Surrogate-model predictions

According to ML-predicted r2SCAN+rVV10, P-3m1 TiTe2(0001) on Fm-3m Cs2TeCl6(111) (remark: this method failed a lab check: work of separation) has a separation work of 0.22 J/m². At the ML-predicted r2SCAN+rVV10 level, a P63/mmc LiO (0001)/Cmc21 Mg2PN3 (100) junction shows a separation work of 1.21 J/m². At the ML-predicted r2SCAN+rVV10 level, Fm-3m Pd(100) on Im-3m Cr(111) shows a separation work of 4.6 J/m². According to ML-predicted r2SCAN+rVV10, Im-3m Nb(111) on P63/mcm Sc5Si3(0001) has a separation work of 3.85 J/m². According to ML-predicted r2SCAN+rVV10, a Fm-3m Cs2TeCl6 (110)/Fd-3m Ge (111) junction has a separation work of 0.48 J/m². At the ML-predicted r2SCAN+rVV10 level, a Fm-3m Ir (100)/Pmmn Cu3Sn (001) junction shows a separation work of 4.02 J/m². According to ML-predicted r2SCAN+rVV10, a Pm-3m Ti3AlN (110)/Pm-3m PrMg (100) junction has a separation work of 2.82 J/m². According to ML-predicted r2SCAN+rVV10, an I41/amd Sn (100)/F-43m YPtSb (110) junction (remark: this method failed a lab check: work of separation) has a separation work of 1.38 J/m².